Machine-learning estimates, not calculations

According to ML-r2SCAN+rVV10, Zr(0001) on a PdSi(111) substrate (remark: this method has passed no lab check, and failed one on pairs that react) has a W_sep of 3.9 J m⁻².